compound  space group  system  theory  remark  result
Ta3Ge3B3O16  P-1  -  an ML model of an optimally tuned hybrid with spin-orbit coupling  -  predicted E_g 5.01 eV
monolayer BiOBr on As(0001)  -  -  ML-r2SCAN+rVV10 with HSE06 band edges  this method failed a lab check  Φ_Bn -0.14 eV
I41/amd YPO4(100) on I41/amd TbVO4(100)  -  -  ML-r2SCAN+rVV10 with HSE06 band edges  4f levels left out  valence band offset of the film with respect to the substrate -0.11 eV
monoclinic Ge3 Te6 Y1  P2₁/m, No. 11  -  ML-r2SCAN+rVV10  -  ΔH_f -0.40 eV atom⁻¹
In(RuO3)(OH)  P-1  H vacancy  ML-hybrid DFT (HSE06)  further charges may be stable  acceptor ionization energy (0/-1) 1.01 eV
PrOs2B2  Fddd  B migration by the vacancy mechanism, path: the easiest  ML-r2SCAN on a learned potential's paths  -  diffusion barrier 3.22 eV
Fm-3m Co2MnGe(111) on Cmc21 WP2(111)  -  -  ML-r2SCAN+rVV10  this method failed a lab check  ideal work of separation 4.27 J/m^2
cubic Ra1 Te1  Fm3̄m, No. 225  Ra diffusing interstitially, ion charge: 2, path: the easiest  ML-r2SCAN+rVV10 on a learned potential's paths  -  diffusion barrier 0.63 eV
tetragonal P1 Ti1 Y1  P4/nmm, No. 129  -  ML-DFT (r2SCAN)  -  ΔH_f -1.25 eV atom⁻¹
orthorhombic Ag6 Ca1 La1 Pt4  Pmm2, No. 25  -  ML-DFT (r2SCAN)  -  predicted E_g 0.00 eV
tetragonal Ba1 Ca1 O3  P4bm, No. 100  calcium–barium anti-site defect pair, charge: 0  ML-r2SCAN+U  -  energy cost of swapping two nearby atoms 0.70 eV
Si-terminated Mo₃Si(110)–Pd(111) interface  -  -  ML-r2SCAN+rVV10  this method failed a lab check  ideal work of separation 4.12 J/m^2